Task: estimate the ML-HSE06 + SOC result for a MgS1−xSex (x = 0.625)/AlP1−xSbx (x = 0.625) heterostructure (substrate: InP(001)) (remark: this method failed a lab check).
Answer: hole barrier from the first layer into the second -2.14 eV